Estimates for ideal, clean interfaces

| formula | functional | remark | result |
|---|---|---|---|
| Ti3AlC(100) on Co2MnGa(110) | estimated r2SCAN+rVV10 | - | work of interfacial separation 4.06 J/m2 |
| I4/mmm Sr3Ti2O7(001) on I4/mmm Ba2ZrO4(001) | estimated r2SCAN+rVV10 | - | work of interfacial separation 0.58 J/m2 |
| Al(110) on Co2AlSi2(0001) | estimated r2SCAN+rVV10 | - | work of interfacial separation 2.24 J/m2 |
| NbAs(001) on BaGeF6(11-20) | estimated r2SCAN+rVV10 | this method failed a lab check: work of separation | work of interfacial separation 1.01 J/m2 |
| Hf2S(0001) on CaBr2(100) | estimated r2SCAN+rVV10 | this method failed a lab check: work of separation | work of interfacial separation 0.97 J/m2 |
| Pm-3m TiTc(100) on P-62m Pd2Ge(10-10) | estimated r2SCAN+rVV10 | - | work of interfacial separation 3.94 J/m2 |
| Ag(001)/Li2CO3(001) interface | estimated r2SCAN+rVV10 | this method failed a lab check: a work of adhesion's change between two substrates | work of separation (WoS) 0.41 J/m2 |
| Ir2P(110) on CdO(100) | estimated r2SCAN+rVV10 | this method failed a lab check: work of separation | work of interfacial separation 1.25 J/m2 |
| P63/mmc Ru(0001) on Cmcm HfSi2(021) | estimated r2SCAN+rVV10 | - | work of interfacial separation 4.62 J/m2 |
| CrO2(100) on Ni2Si(100) | estimated r2SCAN+rVV10 | - | work of interfacial separation 2.01 J/m2 |
| Al(111) on NiSi(011) | estimated r2SCAN+rVV10 | - | work of interfacial separation 2.21 J/m2 |
| PtGe2(010) on Ag2SO4(111) | estimated r2SCAN+rVV10 | this method failed a lab check: work of separation | work of interfacial separation 1.07 J/m2 |